Estimated by a model fitted to DFT

Task: estimate the surrogate r²SCAN+rVV10 result for the NbAu$_2$(11$\bar{2}$0)/hexagonal Si$_3$N$_4$(10$\bar{1}$0) interface (remark: this method failed a lab check: work of separation).
Answer: work of separation per unit area 2.77 J/m2

Task: estimate the surrogate r²SCAN+rVV10 result for Cmcm TiSi2(021) on I41/a CaWO4(112) (remark: this method failed a lab check: work of separation).
Answer: work of separation per unit area 0.68 J/m2

Task: estimate the surrogate r²SCAN+rVV10 result for Imma BaAg2(011) on F-43m ZrCoBi(110) (remark: this method failed a lab check: work of separation).
Answer: work of separation per unit area 1.62 J/m2

Task: estimate the surrogate r²SCAN+rVV10 result for the Ru(0001)/Na$_3$P(0001) interface (remark: this method failed a lab check: work of separation).
Answer: work of separation per unit area 1.44 J/m2

Task: estimate the surrogate r²SCAN+rVV10 result for the LiGa(100)/NbAs(101) interface.
Answer: work of separation per unit area 1.91 J/m2

Task: estimate the surrogate r²SCAN+rVV10 result for the Ti$_5$Al$_2$C$_3$(0001)/trigonal La$_2$O$_3$(0001) interface (remark: this method failed a lab check: work of separation).
Answer: work of separation per unit area 2.17 J/m2

Q: What does surrogate r²SCAN+rVV10 give for the NbSb$_2$(20$\bar{1}$)/VB(010) interface?
A: The work of separation per unit area is 3.06 J/m2.

Task: estimate the surrogate r²SCAN+rVV10 result for the CaAgAs(10$\bar{1}$0)/AgYTe$_2$(001) interface.
Answer: work of separation per unit area 1.07 J/m2

Task: estimate the surrogate r²SCAN+rVV10 result for the K(110)/Bi$_2$O$_3$(010) (bismite type) interface (remark: this method failed a lab check: a work of adhesion's change between two substrates).
Answer: interface separation energy 0.7 J/m2

Q: What does surrogate r²SCAN+rVV10 give for Fddd TiGe2(010) on I4/mcm Nb5Ge3(110)?
A: The work of separation per unit area is 3.3 J/m2.

Q: What does surrogate r²SCAN+rVV10 give for the TiW(111) [bcc (111)]/BeTe(111)B interface (remark: this method failed a lab check: work of separation)?
A: The work of separation per unit area is 2.38 J/m2.

Q: What does surrogate r²SCAN+rVV10 give for the Cr$_2$AlC(10$\bar{1}$0)/cubic GaN(110) interface (remark: this method failed a lab check: work of separation)?
A: The work of separation per unit area is 1.53 J/m2.

Q: What does surrogate r²SCAN+rVV10 give for the Cu(110)/BiGaO$_3$(001) interface (remark: this method failed a lab check: work of separation)?
A: The work of separation per unit area is 1.14 J/m2.

Task: estimate the surrogate r²SCAN+rVV10 result for the FeNi$_3$(111)/BaF$_2$(110) interface (remark: this method failed a lab check: work of separation).
Answer: work of separation per unit area 0.6 J/m2

Q: What does surrogate r²SCAN+rVV10 give for the Ir(100)/RuB$_2$(110) interface?
A: The work of separation per unit area is 5.2 J/m2.

Task: estimate the surrogate r²SCAN+rVV10 result for C2/m Ta2Te3(20-1) on R-3 Mo3Te4(01-12).
Answer: work of separation per unit area 0.29 J/m2

Task: estimate the surrogate r²SCAN+rVV10 result for P63/mmc VP(10-10) on Fd-3m NdMg2(100).
Answer: work of separation per unit area 2.51 J/m2

Q: What does surrogate r²SCAN+rVV10 give for Pmmn Cu3Al(100) on F-43m BN(111)B (remark: this method failed a lab check: work of separation)?
A: The work of separation per unit area is 2.02 J/m2.

Task: estimate the surrogate r²SCAN+rVV10 result for P63/mmc Hf2S(0001) on I4/mmm PbF4(001) (remark: this method failed a lab check: work of separation).
Answer: work of separation per unit area 8.88 J/m2

Q: What does surrogate r²SCAN+rVV10 give for the Fe$_2$B(001)/fcc Co(111) interface?
A: The work of separation per unit area is 4.93 J/m2.

Q: What does surrogate r²SCAN+rVV10 give for the PdAs$_2$(110)/BaZnF$_4$(010) interface (remark: this method failed a lab check: work of separation)?
A: The work of separation per unit area is 0.46 J/m2.

Task: estimate the surrogate r²SCAN+rVV10 result for Fm-3m ScB12(110) on Cmcm BaPd(010).
Answer: work of separation per unit area 2.2 J/m2

Task: estimate the surrogate r²SCAN+rVV10 result for the YSi(001)/YGe(010) interface.
Answer: work of separation per unit area 1.8 J/m2

Task: estimate the surrogate r²SCAN+rVV10 result for the Nb(110)/PbBr$_2$(001) interface (remark: this method failed a lab check: work of separation).
Answer: work of separation per unit area 1.62 J/m2

Q: What does surrogate r²SCAN+rVV10 give for the AuSn$_4$(001)/LaCuO$_2$(11$\bar{2}$0) interface (remark: this method failed a lab check: work of separation)?
A: The work of separation per unit area is 0.73 J/m2.

Q: What does surrogate r²SCAN+rVV10 give for the YCu$_5$(0001)/CuTe(001) interface?
A: The work of separation per unit area is 1.44 J/m2.

Task: estimate the surrogate r²SCAN+rVV10 result for the Cu(111)/Sn-terminated Zr$_2$SnC(0001) (211 MAX type) interface (remark: this method has passed no lab check, and failed one on pairs that react).
Answer: interface separation energy 2.67 J/m2

Task: estimate the surrogate r²SCAN+rVV10 result for the ZrTe$_2$(0001)/MgCu$_2$(110) interface.
Answer: work of separation per unit area 1.31 J/m2

Task: estimate the surrogate r²SCAN+rVV10 result for the Si(110)/Rb$_2$PtS$_2$(013) interface.
Answer: work of separation per unit area 1.01 J/m2

Task: estimate the surrogate r²SCAN+rVV10 result for the TmTl(110)/ScSi(010) interface.
Answer: work of separation per unit area 1.84 J/m2

Q: What does surrogate r²SCAN+rVV10 give for Pb(111) on MgSiN2(100) (β-NaFeO2 structure) (remark: this method failed its lab check)?
A: The interface separation energy is 0.97 J/m2.

Q: What does surrogate r²SCAN+rVV10 give for the Pd$_7$Se$_4$(110)/YGa$_2$(10$\bar{1}$1) interface?
A: The work of separation per unit area is 2.55 J/m2.